Properties predicted by machine learning for materials that may not exist.

According to ML-HSE06, Mg15ZnO16 (No. 123) has an ion-clamped dielectric constant of 3.03.
At the ML-r2SCAN level, PaMgCAs (P4/nmm) (remark: without LO-TO splitting) shows an ω_max(Γ) of 595 cm⁻¹.
At the ML-r2SCAN level, YCu4Hg (No. 216) shows an estimated VBM–CBM gap of 0.00 eV.
According to ML-r2SCAN+rVV10, Tl2HgPdCl6 (I4/mmm) has an effective mass of electrons of 0.79 m0.
At the ML-HSE06 level, CuLu2S4O16 (No. 2) shows an ion-clamped dielectric constant of 2.61.
At the ML-r2SCAN+rVV10 level, the Zr(10-10)/1L-GeS contact shows a work of adhesion W_adh for rigid separation of 5.66 J m-2.
According to ML-r2SCAN+rVV10, glassy Zn40.8Si6.1O53.1 (remark: a learned potential made the glass) has a mass per unit volume of 5.02 g/cm^3.
At the ML-r2SCAN level, Bi4Y3Ge4 (No. 71) shows an intrinsic resistivity at 300 K of 59 μΩ·cm.